Rough figures, taken from calculations and perturbed at random

crystal	case	method	remark	binding energy (positive if they attract) (As_Si(+1) + B_Si(-1) → As_Si–B_Si(0)) [eV]
zinc-blende SiGe	As on Si's site next to B on Si's site, an ordered alloy	approximate HSE06	As_Si–B_Si(0) can rearrange into a lower defect; B_Si(-1) can rearrange into a lower defect	0.34